Estimates, from a fitted model

Each compound, then its ML-estimated highest phonon frequency [cm^-1]
PbCdS2: 248
AgBS2O8 (space group C2/m): 1450
PrZn3As3: 235
Zn2S4Sn (space group Pnma): 375
AgHo6CAsO10: 1002
TaCs6As3O: 440
ZnCs2F6: 487
Zn0.97Co0.03O: 564
WNiS4 (space group C2/m): 459
NSb2: 473
PtK2N2 (space group P-3m1): 1037
Sb2Pd3N6O7: 1402
Eu0.9La0.1Ge3Pt: 238
Cu3TeS3Br: 338
CaCu3Ge4S12 (space group Im-3): 423
W2ZnGaO8: 914
ZrZnN2: 691
Te0.98Se0.02: 152
FeSr2SO6: 1036
NiRb2C2: 1856
Nb2Ca6O11: 762
LuNd2IO4: 580
HfSrSi3O9: 1098
Si2PCl5: 647